Surrogate-model predictions

Q: What does ML-predicted HSE06 give for a Te–Br defect pair (Te_O–Br_O) in baddeleyite-type hafnium oxide?
A: The binding energy of the complex (positive = bound) for Fermi level at the host's own trapped hole's level is -2.53 eV.

Q: What does surrogate HSE06 give for N on O's site next to Te on O's site in alpha-Al2O3 (R-3c)?
A: The binding energy of the complex (positive = bound) for N_O⁰ + Te_O²⁺ → (N_O-Te_O)²⁺ is 1.85 eV.

Task: estimate the ML-predicted HSE06 result for a Sc–Cl defect pair (Sc_Si–Cl_C) in 4H-silicon carbide.
Answer: binding energy of the complex (positive = bound) for Cl_C¹⁺ + Sc_Si¹⁻ → (Cl_C-Sc_Si)⁰ 1.4 eV

Q: What does ML-predicted HSE06 give for a Ta–Se defect pair (Ta_Zr–Se_O) in monoclinic zirconia?
A: The binding energy of the complex (positive = bound) for neutral pair from neutral constituents is 0.3 eV.

Task: estimate the ML-HSE06 result for a N–Cu defect pair (N_i–Cu_i) in ordered Hf0.5Zr0.5O2 (#7) (compositionally ordered alloy).
Answer: binding energy of the complex (positive = bound) for Cu_i¹⁻ + N_i¹⁻ → (Cu_i-N_i)²⁻ 0.49 eV